compound, symmetry, system, functional, remark, result
CdIn4Sb4S, R3m, "Ce on the In site (Ce_In), under the most favorable growth conditions for the defect", ML-r2SCAN+rVV10 with HSE06 band edges, further charges may be stable, formation energy with Fermi level at valence band top (charge -1) 3.03 eV
Rh5CuIn6, P2/m, -, ML-r2SCAN, -, reflectance (dip in reflectance) 36.7 %